Machine-learning estimates, not calculations

crystal  space group  case  method  remark  result
InGaZnO4  P2/m  Te on O's site next to interstitial F, an ordered alloy  surrogate hybrid DFT (HSE06)  shallow levels aren't counted  (+3/+2) charge transition level above the VBM 0.82 eV
rutile TiO2  -  nearest-neighbor V_Ti–O_i pair  ML-estimated hybrid DFT (HSE06)  shallow levels aren't counted  (−4/−6) charge transition level above the VBM 2.22 eV
monoclinic HfO2  -  nearest-neighbor Ag_Hf–Mn_Hf pair  ML-estimated hybrid DFT (HSE06)  shallow levels aren't counted  (−1/−2) charge transition level above the VBM 1.77 eV
bixbyite In2O3  -  nearest-neighbor Fe_i–Li_i pair  ML-predicted hybrid DFT (HSE06)  shallow levels aren't counted  (+4/+3) charge transition level above the VBM 0.44 eV
rutile GeO2  -  nearest-neighbor C_i–Co_i pair  ML-predicted hybrid DFT (HSE06)  shallow levels aren't counted  (+1/0) charge transition level above the VBM 3.49 eV
2H-AlN  -  nearest-neighbor C_N–Fe_i pair  ML-estimated hybrid DFT (HSE06)  shallow levels aren't counted  (+2/+1) charge transition level above the VBM 1.15 eV
alpha-quartz SiO2  -  nearest-neighbor F_O–Fe_i pair  ML-estimated hybrid DFT (HSE06)  shallow levels aren't counted  (+3/+2) charge transition level above the VBM 0.58 eV
HfZrO4  Pc, #7  nearest-neighbor Ta_Zr–V_Zr pair, ordered alloy  surrogate hybrid DFT (HSE06)  shallow levels aren't counted  (−1/−3) charge transition level above the VBM 1.79 eV
MgO  Fm-3m  Fe on Mg's site next to P on O's site  surrogate hybrid DFT (HSE06)  shallow levels aren't counted  acceptor ionization energy (0/−1) 4.22 eV
α-Al2O3  -  pair made of the Al vacancy and vanadium at an interstitial site  ML-estimated hybrid DFT (HSE06)  shallow levels aren't counted  acceptor ionization energy (0/−1) 3.15 eV
rhombohedral LaAlO3  -  nearest-neighbor P_Al–C_i pair  ML-hybrid DFT (HSE06)  shallow levels aren't counted  (+4/+3) charge transition level above the VBM 2 eV
monoclinic ZrO2  P2_1/c, #14  nearest-neighbor Ti_Zr–N_i pair  surrogate hybrid DFT (HSE06)  shallow levels aren't counted  (+3/+2) charge transition level above the VBM 1.41 eV
4H-SiC  -  nearest-neighbor Sc_C–V_Si pair  surrogate hybrid DFT (HSE06)  shallow levels aren't counted  (+1/0) charge transition level above the VBM 1.22 eV
zinc-blende SiGe  -  nearest-neighbor Ag_Ge–O_i pair, ordered alloy  ML-estimated hybrid DFT (HSE06)  shallow levels aren't counted  acceptor ionization energy (0/−1) 0.44 eV
zinc-blende InP  F-43m, #216  nearest-neighbor Ga_In–W_In pair  ML-hybrid DFT (HSE06)  shallow levels aren't counted  (+1/0) charge transition level above the VBM 1.3 eV
3C-GaP  -  nearest-neighbor C_i–F_i pair  ML-predicted hybrid DFT (HSE06)  shallow levels aren't counted  (−1/−2) charge transition level above the VBM 2.13 eV
wurtzite GaN  -  nearest-neighbor F_N–Ti_Ga pair  ML-estimated hybrid DFT (HSE06)  shallow levels aren't counted  (+3/+2) charge transition level above the VBM 1.46 eV
diamond-cubic Ge  Fd-3m  Na on Ge's site next to Zn on Ge's site  estimated hybrid DFT (HSE06)  shallow levels aren't counted  (−1/−3) charge transition level above the VBM 0.54 eV
C  Fd-3m, #227  nearest-neighbor Bi_C–P_C pair  ML-hybrid DFT (HSE06)  shallow levels aren't counted  (+2/+1) charge transition level above the VBM 1.92 eV
tungstenite (WS2)  P6_3/mmc, #194  nearest-neighbor Cd_W–Mo_W pair  ML-hybrid DFT (HSE06)  shallow levels aren't counted  (−2/−3) charge transition level above the VBM 1.22 eV
beta-Si3N4  -  nearest-neighbor Mg_Si–Sn_Si pair  ML-hybrid DFT (HSE06)  shallow levels aren't counted  (−1/−2) charge transition level above the VBM 1.56 eV
cubic Sc2O3  Ia-3  F on O's site next to Y on Sc's site  ML-hybrid DFT (HSE06)  shallow levels aren't counted  acceptor ionization energy (0/−1) 5.2 eV
bromellite (BeO)  -  nearest-neighbor C_O–Cr_i pair  ML-hybrid DFT (HSE06)  shallow levels aren't counted  (+5/+3) charge transition level above the VBM 0.79 eV
Cu2O  Pn-3m  Na on Cu's site next to P on Cu's site  surrogate hybrid DFT (HSE06)  shallow levels aren't counted  (+1/0) charge transition level above the VBM 1.15 eV